Surrogate-model predictions

ML-predicted HSE run on hafnia (HfO2) (space group Pca2_1, no. 29), complex formed by an I-for-O substitution and a Ni interstitial defect (I(O)–Ni(i)) finished: E_bind ((I(O)-Ni(i))^+ from I(O)^+ + Ni(i)^0, isolated defects minus complex) = 0.48 eV
estimated HSE run on α-quartz silica, complex formed by a Zn-for-Si substitution and a Si-site vacancy (Zn(Si)–V(Si)) finished: E_bind ((Zn(Si)-V(Si))^6- from Zn(Si)^2- + V(Si)^4-, isolated defects minus complex) = -2.85 eV
ML-predicted HSE run on silicon carbide (SiC) (space group F-43m, no. 216), vacancy-assisted diffusion of substitutional Bi on Si sites, 3C, -2 charge state finished: migration barrier = 3.81 eV
ML-estimated HSE run on diamond cubic Si (space group Fd-3m), N on Si's site next to interstitial Cr (remark: shallow levels aren't counted) finished: (0/+) donor level above the valence band = 0.23 eV